Exercise 4. Use the fact that the ML-estimated C_11 of LiSe0.06S0.94 is 56 GPa. Exercise 4. Use the fact that the ML-estimated C_11 of CsYF4 is 70 GPa.